Estimates for ideal, clean interfaces

| Compound | Theory | Remark | Ideal work of separation (W_sep) [J m⁻²] |
|---|---|---|---|
| P63/mmc CuS(0001) on Pnma BiCuS2(001) | ML-predicted r2SCAN+rVV10 | this method failed a lab check: work of separation | 0.95 |
| TbZn(111)/Hf3Te2(001) junction | ML-predicted r2SCAN+rVV10 | - | 1.42 |
| MoP(10-10)/cubic ZnS(110) junction | ML-predicted r2SCAN+rVV10 | this method failed a lab check: work of separation | 0.71 |
| P213 ZrOS(110) on F-43m BeTe(110) | ML-predicted r2SCAN+rVV10 | - | 1.13 |
| P213 RhSi(100) on P3221 SiO2(10-11) | ML-predicted r2SCAN+rVV10 | this method failed a lab check: work of separation | 2.1 |
| SrMg(111)/MgO(100) junction | ML-predicted r2SCAN+rVV10 | this method failed a lab check: work of separation | 0.55 |
| P63mc GaN(11-20) on P63mc ZnO(10-10) | ML-predicted r2SCAN+rVV10 | - | 1.34 |
| tetragonal PbTiO3(100)/RbHoSe2(10-14) junction | ML-predicted r2SCAN+rVV10 | - | 0.88 |
| Al(111)/RbNdS2(10-11) junction | ML-predicted r2SCAN+rVV10 | this method failed a lab check: work of separation | 0.42 |
| bcc W(110)/CsICl2(10-11) junction | ML-predicted r2SCAN+rVV10 | this method failed a lab check: work of separation | 1.98 |
| YB4(100)/AcH2(111) junction | ML-predicted r2SCAN+rVV10 | - | 1.79 |
| TlF(100)/BeS(110) junction | ML-predicted r2SCAN+rVV10 | - | 0.24 |